| Compound | Space group | Theory | Remark | ω_max(Γ) [cm⁻¹] |
|---|---|---|---|---|
| BaLi3HfMg5PN8 | P21 | ML-r²SCAN | without LO-TO splitting | 878 |
| CaCo3Rh4O12 | Im-3 | ML-r2SCAN+U | without LO-TO splitting | 658 |